Machine-learning estimates, not calculations

Within surrogate HSE06, a nearest-neighbor pair of Sn on the Ga site and Li in place of one Ga atom in wurtzite GaN is found to have a charge-conserving binding energy for Li_Ga(0) + Sn_Ga(+1) → Li_Ga–Sn_Ga(+1) of 0.26 eV.
Within surrogate HSE06, a nearest-neighbor pair of an extra, interstitial Na atom and Be on the Si site in α-quartz SiO2 (P3221) is found to have a binding energy of the pair in charge state 0 of 1.8 eV.
Within ML-predicted HSE06, the first-neighbour pair formed by the N-on-C substitution and one Cl atom in an interstitial position in 4H-SiC is found to have a neutral complex dissociation energy of 2.64 eV.
Within ML-predicted HSE06, the Ag_Si-Li_i complex in Si-I is found to have a binding energy when E_F lies at the conduction band's bottom of 1.22 eV.